Estimates, from a fitted model

ML-estimated energy gap [eV]
SmC₃N₅ (#19), 3.85
Li0.25Zn0.75Si1.1In0.9N3, 3.11
Ge0.27TePb0.73, 0.35
BiS₀.₇O₀.₃I, 1.34
KIn₃Se₅, 2.09
BaGeS3, 3.06
Ba₃Yb₀.₅Y₁.₅TeO₅ (#123), 2.59
CsGdGeS₄, 3.49
In₁.₅₃Cu₀.₄₇Se₂.₆₅, 1.07
ordered TlTe₀.₅Se₁.₅, 1.13
PSeRu, 1.10
V₂KMoF₆, 2.93
Cr(IO3)3, 2.32
Mg2In3NiS6, 1.61
Ba₂YNb₀.₈Sb₀.₂O₆, 3.75
Cs₃Ce₄AgSe₈, 2.04
BaSe₀.₈₈S₀.₁₂ (#225), 3.30
Ba₀.₉₈Sr₀.₀₂Se₂, 1.77
I1.37Se2.1Ni0.63, 1.11
Dy₃Ga₀.₅Si₀.₉₉Ni₀.₀₁S₇, 2.60
RbIn₀.₉₉As₀.₀₁Se₂ (#140), 2.50
Sr2Fe0.2Co0.8O4, 0.71
PrPt₀.₇₅Ni₀.₂₅Sb, 0.22
BaTe₂S₅, 1.94